Estimates for ideal, clean interfaces

Q: What does estimated r2SCAN+rVV10 give for Pm-3m LaPd3(100) on P21/c MoO2(010)?
A: The work of separation is 2 J/m².

Q: What does estimated r2SCAN+rVV10 give for MgCO₃(101̄4) (R3̄c) on top of CuI(112̄0) (P6₃mc)?
A: The work of separation is 0.2 J/m².

Task: estimate the estimated r2SCAN+rVV10 result for Ti(101̄1) (P6₃/mmc) on top of YGe(010) (Cmcm).
Answer: work of separation 3.13 J/m²

Q: What does estimated r2SCAN+rVV10 give for KYS₂(0001) (R3̄m) on top of HfO₂(100) (P4₂/nmc)?
A: The work of separation is 0.3 J/m².

Task: estimate the estimated r2SCAN+rVV10 result for Pt3Sn(111) on ZrN(110) (rock salt structure) (remark: this method has passed no lab check, and failed one on pairs that react).
Answer: work of separation 3.38 J/m²

Q: What does estimated r2SCAN+rVV10 give for MgMoN₂(0001) (P6₃/mmc) on top of BaAgP(0001) (P6₃/mmc)?
A: The work of separation is 0.61 J/m².

Q: What does estimated r2SCAN+rVV10 give for C2/c GdNbO4(010) on P63mc AlN(11-20)?
A: The work of separation is 2.92 J/m².

Q: What does estimated r2SCAN+rVV10 give for Fm-3m Ag(111) on Cmcm TaB(010)?
A: The work of separation is 3.21 J/m².

Q: What does estimated r2SCAN+rVV10 give for Ni₂Si(100) (Pnma) on top of Tm₂O₂S(0001) (P3̄m1) (remark: this method failed a lab check: work of separation)?
A: The work of separation is 1.63 J/m².

Q: What does estimated r2SCAN+rVV10 give for MnBi(101̄0) (P6₃/mmc) on top of FeB(110) (Pnma)?
A: The work of separation is 2.42 J/m².

Q: What does estimated r2SCAN+rVV10 give for K(110) on La-terminated X1 oxyorthosilicate-type La₂SiO₅(010) (remark: this method failed a lab check: a work of adhesion's change between two substrates)?
A: The work of separation is 0.42 J/m².

Task: estimate the estimated r2SCAN+rVV10 result for Pt₆Si₅(001) (P2₁/m) on top of Fe(110) (Im3̄m).
Answer: work of separation 4.4 J/m²

Task: estimate the estimated r2SCAN+rVV10 result for La(001) on fluorite-type NiSi₂(111) (remark: this method has passed no lab check, and failed one on pairs that react).
Answer: work of separation 2.95 J/m²

Task: estimate the estimated r2SCAN+rVV10 result for Sb(0001) (R3̄m) on top of Hf(0001) (P6₃/mmc).
Answer: work of separation 1.91 J/m²

Task: estimate the estimated r2SCAN+rVV10 result for Ba₃SnO(110) (Pm3̄m) on top of Ti(0001) (P6₃/mmc).
Answer: work of separation 1.42 J/m²

Q: What does estimated r2SCAN+rVV10 give for P63/mmc Ru(10-10) on I-42m Cu2HgSiTe4(001) (remark: this method failed a lab check: work of separation)?
A: The work of separation is 2.24 J/m².

Task: estimate the estimated r2SCAN+rVV10 result for Cu(100) (Fm3̄m) on top of HfZrO₄(102̄) (P2₁) [ferroelectric hafnia (210)] (remark: this method failed a lab check: work of separation).
Answer: work of separation 1.21 J/m²

Q: What does estimated r2SCAN+rVV10 give for P3121 AlPO4(10-10) on R-3c Ga2O3(01-12)?
A: The work of separation is 1.06 J/m².

Task: estimate the estimated r2SCAN+rVV10 result for PdSi(101) (Pnma) on top of RbAlF₄(100) (P4/mbm) (remark: this method failed a lab check: work of separation).
Answer: work of separation 0.36 J/m²

Q: What does estimated r2SCAN+rVV10 give for AuSn₄(010) (Ccce) on top of CdTe(100) (F4̄3m) (remark: this method failed a lab check: work of separation)?
A: The work of separation is 0.47 J/m².

Task: estimate the estimated r2SCAN+rVV10 result for Zr₃O(0001) (R3̄c) on top of Ta(110) (Im3̄m).
Answer: work of separation 4.57 J/m²

Q: What does estimated r2SCAN+rVV10 give for GaPO₄(0001) (P3₁21) on top of Cr₂O₃(0001) (R3̄c)?
A: The work of separation is 3.01 J/m².

Task: estimate the estimated r2SCAN+rVV10 result for LaRh₂(100) (Fd3̄m) on top of Ti₉Se₂(010) (Pbam).
Answer: work of separation 2.91 J/m²

Task: estimate the estimated r2SCAN+rVV10 result for Pt(111) on rhombohedral trifluoride-type AlF₃(112̄0) (remark: this method failed a lab check: a work of adhesion's change between two substrates).
Answer: work of separation 0.32 J/m²

Task: estimate the estimated r2SCAN+rVV10 result for Ga(010) on Sc-terminated aluminium diboride-type ScB₂(112̄1) (remark: this method has passed no lab check, and failed one on pairs that react).
Answer: work of separation 2.48 J/m²

Task: estimate the estimated r2SCAN+rVV10 result for Al(111) on TaN-terminated ε-Fe2N-type Ta₂N(1̄21̄1) (remark: this method has passed no lab check, and failed one on pairs that react).
Answer: work of separation 3.03 J/m²

Task: estimate the estimated r2SCAN+rVV10 result for AlInAs₂(112) (P4̄m2) [zincblende (110)] on top of KSmS₂(101̄4) (R3̄m).
Answer: work of separation 0.59 J/m²

Q: What does estimated r2SCAN+rVV10 give for Ru₄Si₃(001) (Pnma) on top of NdGaO₃(100) (Pnma) (remark: this method failed a lab check: work of separation)?
A: The work of separation is 2.31 J/m².

Task: estimate the estimated r2SCAN+rVV10 result for MnPd(110) (P4/mmm) on top of Nd(0001) (P6₃/mmc).
Answer: work of separation 2.57 J/m²

Task: estimate the estimated r2SCAN+rVV10 result for Au(110) (Fm3̄m) on top of NiAl(111) (Pm3̄m).
Answer: work of separation 3.17 J/m²

Q: What does estimated r2SCAN+rVV10 give for Au(111) (Fm3̄m) on top of InP(111)B (F4̄3m) (remark: this method failed a lab check: work of separation)?
A: The work of separation is 1.36 J/m².

Q: What does estimated r2SCAN+rVV10 give for Pd₂Ge(101̄0) (P6̄2m) on top of Ir₄Si₅(101̄) (P2₁/m)?
A: The work of separation is 3.3 J/m².